amorphous Al27Ge69S4 was studied in an ML model of a learned potential, where its mass density (ρ) equals 4.31 g/cc.
Within ML-r2SCAN and HSE06, OsCeSr2O6 in #14 is found to have a static dielectric constant κ of 21.9.
Within ML-r2SCAN, BiPtBa in #198 is found to have a formation enthalpy of -0.85 eV per atom.
GdB2 on ZnO(000-1) was studied in ML-r2SCAN with HSE06 band edges (remark: this method failed a lab check; 4f levels left out), where its electron injection barrier equals -0.13 eV.